ordered Sr0.5Ba0.5PdTe in P-3m1, #164
functional: ML-r2SCAN meta-GGA
states at the Fermi level: 0.026 per eV per atom

YMn2InCo2Pd2 in I4/mmm
functional: ML-r2SCAN meta-GGA
states at the Fermi level: 0.41 per eV per atom

Mg2Ga2FePd2 in I4/mmm, #139
functional: ML-r2SCAN meta-GGA
states at the Fermi level: 0.35 per eV per atom

TaSc3Mg8 in P3m1
functional: ML-r2SCAN meta-GGA
states at the Fermi level: 0.70 per eV per atom

VCrB4 in I-42m, #121
functional: ML-r2SCAN meta-GGA
states at the Fermi level: 0.35 per eV per atom

ordered SrIr2In0.5Ga1.5 in P-4m2, #115
functional: ML-r2SCAN meta-GGA
states at the Fermi level: 0.37 per eV per atom

ZnIn15O24 in R-3, #148
functional: ML-r2SCAN meta-GGA
states at the Fermi level: 0.31 per eV per atom

Fe6C3As2N in C2/m
functional: ML-r2SCAN meta-GGA
states at the Fermi level: 0.34 per eV per atom

MgMnIr6 in P4/mmm, #123
functional: ML-r2SCAN meta-GGA
states at the Fermi level: 0.9 per eV per atom

La4SnTeNi2 in Imma, #74
functional: ML-r2SCAN+rVV10
states at the Fermi level: 0.46 per eV per atom

Zr2Au2Sn in P4/mbm, #127
functional: ML-r2SCAN meta-GGA
states at the Fermi level: 0.39 per eV per atom

V2Tc in P-3m1
functional: ML-r2SCAN meta-GGA
states at the Fermi level: 0.50 per eV per atom

HfVCSe in P63mc
functional: ML-r2SCAN meta-GGA
states at the Fermi level: 0.35 per eV per atom

FeAuMg6 in P4/mmm, #123
functional: ML-r2SCAN meta-GGA
states at the Fermi level: 0.39 per eV per atom

Ho4TiWC3Se3 in Cmmm, #65
functional: ML-r2SCAN meta-GGA
states at the Fermi level: 0.25 per eV per atom

Sc2Zr5Al in Amm2
functional: ML-r2SCAN meta-GGA
states at the Fermi level: 1.0 per eV per atom

UB2 (uranium diboride) in I4/mmm, #139
functional: ML-r2SCAN meta-GGA
states at the Fermi level: 0.68 per eV per atom

Nb8Co2Al9 in I-42m, #121
functional: ML-r2SCAN meta-GGA
states at the Fermi level: 0.47 per eV per atom

Ti4Nb2Ga3C3 in C2/c, #15
functional: ML-r2SCAN meta-GGA
states at the Fermi level: 0.35 per eV per atom

LiIrGe2 in Pnma
functional: ML-r2SCAN meta-GGA
states at the Fermi level: 0.23 per eV per atom

Ba3Pt4Ag4 in I-43m, #217
functional: ML-r2SCAN meta-GGA
states at the Fermi level: 0.08 per eV per atom

Y6CrGe in P21/m
functional: ML-r2SCAN meta-GGA
states at the Fermi level: 0.65 per eV per atom

MgPdPb in F-43m
functional: ML-r2SCAN meta-GGA
states at the Fermi level: 0.42 per eV per atom

Tb2Er4Te3C6 in Pmm2, #25
functional: ML-r2SCAN meta-GGA
states at the Fermi level: 0.23 per eV per atom

Mn3PdP2 in Pmc2_1, #26
functional: ML-r2SCAN meta-GGA
states at the Fermi level: 0.22 per eV per atom

V3Co2 in P3121
functional: ML-r2SCAN meta-GGA
states at the Fermi level: 0.9 per eV per atom

ZnGa4Bi4Ru10 in P-62m
functional: ML-r2SCAN meta-GGA
states at the Fermi level: 0.62 per eV per atom

NiRu3Pt16W4 in R3m, #160
functional: ML-r2SCAN meta-GGA
states at the Fermi level: 0.8 per eV per atom

Ca3Al2Ge3 in Cmcm
functional: ML-r2SCAN meta-GGA
states at the Fermi level: 0.22 per eV per atom

CoPt6Cu5 in Cmmm, #65
functional: ML-r2SCAN meta-GGA
states at the Fermi level: 0.56 per eV per atom

Y4InAsN2 in P-6m2, #187
functional: ML-r2SCAN meta-GGA
states at the Fermi level: 0.34 per eV per atom

BeInGe2 in Cmcm, #63
functional: ML-r2SCAN meta-GGA
states at the Fermi level: 0.25 per eV per atom